# Machine-learning estimates for known or invented materials (not calculations)

Crystal	Symmetry	Case	Functional	Remark	Result
AgBi3Nb2O10	P1, #1	-	ML-DFT (r2SCAN)	-	m_e* 0.96 m_0
trimolybdenum silicide/CdZnTe2 (110) Schottky contact	-	-	ML-DFT (r2SCAN)	-	interfacial energy per unit area (γ_int) 1.73 J/m2
titanium silicon carbide (0001) [P63/mmc]/LaRh2 (100) [Fd-3m] stack	-	-	ML-r²SCAN+rVV10	this method failed a lab check	W_sep 4.16 J/m2
Ca2MnO6	Pmm2, #25	-	ML-r²SCAN+U+rVV10	-	m_e* 5.5 m_0
Li2Pd3Sn2	R3m	(11-20) surface	ML-r²SCAN+rVV10	-	workfunction 4.19 eV
majindeite (Mg2Mo3O8)	-	substitutional chlorine on the oxygen site, at the chemical potential limit most favorable to the defect	ML-r²SCAN with HSE06 band edges	further charges may be stable	E_form (E_F at midgap) 0.79 eV
AlB6PtY(211) surface	Pmma, #51	-	ML-DFT (r2SCAN)	-	workfunction 4.27 eV
potassium (110)/BaO-terminated barium zirconate (001) (cubic perovskite structure)	-	-	ML-r²SCAN+rVV10	this method failed a lab check	W_sep 0.30 J/m2